Predictions of a model fitted to DFT.

monoclinic Ca2 La1 O6 Ta1 (space group P2_1) was studied in ML-DFT-HSE06, where its estimated energy band gap equals 5.9 eV.

Within ML-r²SCAN+rVV10, amorphous Sb21Mg20Te59 (remark: a learned potential made the glass) is found to have a material density of 5.2 g cm⁻³.

The (100) surface plane of monoclinic Al2 Mg1 Se2 Te2 (space group C2) was studied in ML-r²SCAN+rVV10, where its ionisation energy equals 5.8 eV.

Within ML-DFT-r2SCAN, the Al2O3–largely disordered TaAg interface, interfacial oxygen 4.5 nm⁻² (remark: a learned potential made the glass) is found to have a rigid work of separation of 2.4 J m⁻².

ML antimonene in contact with AuIn2(111) was studied in ML-r²SCAN+rVV10 with HSE06 band edges (remark: this method failed a lab check), where its ΦBn equals 0.7 eV.

The (011) surface plane of orthorhombic B3 Er1 O6 (space group Cccm) was studied in ML-r²SCAN+rVV10 (remark: 4f levels left out), where its ionisation energy equals 7.4 eV.

Pnma SrHfO3(010) on I41/a SrMoO4(001) was studied in ML-r²SCAN+rVV10 (remark: this method failed a lab check), where its work of separation W_sep equals 1.4 J m⁻².

The (111) surface plane of tetragonal C24 Pt8 Ta7 Ti21 (space group P4/mmm) was studied in ML-RPBE, where its E_ads of CO (RPBE) equals -1.6 eV.

hexagonal Dy1 Hf2 (space group P6_3/mmc) was studied in ML-DFT-r2SCAN, where its heat of formation equals 0.1 eV/atom.

Within ML-r²SCAN with HSE06 band edges, a Mn substitutional on Li in monoclinic LiYP4O12 (lithium yttrium tetraphosphate) (space group C2/c) (remark: further charges may be stable) is found to have an acceptor ionization energy (0/−1) of 6.7 eV.

Within ML-DFT-r2SCAN, orthorhombic Cs8 F32 In1 Lu7 (space group Pnma) is found to have a high-frequency dielectric constant of 2.2.

Fe(110) on LiTaO3(11−20) (lithium niobate structure) was studied in ML-r²SCAN+rVV10 with HSE06 band edges, where its ΦBn equals 1.3 eV.